Estimates for ideal, clean interfaces

[estimated r²SCAN+rVV10] rhombohedral LiPb(11-20) on top of tetragonal IrO2(100): W_sep = 2.6 J m-2
[estimated r²SCAN+rVV10] Pnma Ni2Si(101) on I41md TaAs(001): W_sep = 4.7 J m-2
[estimated r²SCAN+rVV10] hexagonal Y5Ge3(0001) on top of cubic Cs(111): W_sep = 0.7 J m-2
[estimated r²SCAN+rVV10] hexagonal Ta2GaC(0001) on top of tetragonal CaHCl(001) (remark: this method failed a lab check: work of separation): W_sep = 0.4 J m-2
[estimated r²SCAN+rVV10] cubic PtIn2(110) on top of tetragonal Ti5Si4(101): W_sep = 2.5 J m-2
[estimated r²SCAN+rVV10] P21/c LaTaO4(100) on P-3m1 Ag2BaS2(0001): W_sep = 0.8 J m-2
[estimated r²SCAN+rVV10] tetragonal Y2BiO2(101) on top of trigonal CaI2(0001) (remark: this method failed a lab check: work of separation): W_sep = 0.3 J m-2
[estimated r²SCAN+rVV10] cubic YPt3(100) on top of cubic Rh2P(111): W_sep = 3.2 J m-2
[estimated r²SCAN+rVV10] hexagonal Zr5Si3(10-10) on top of cubic PbTiO3(110) (remark: this method failed a lab check: work of separation): W_sep = 3.2 J m-2
[estimated r²SCAN+rVV10] tetragonal BiOCl(001) on top of tetragonal BaTe3(001): W_sep = 0.2 J m-2
[estimated r²SCAN+rVV10] Pm-3n Mo3Ge(100) on P213 PtAl(111): W_sep = 4 J m-2
[estimated r²SCAN+rVV10] Pnnm FeAs2(001) on P63mc AlN(10-10): W_sep = 1.8 J m-2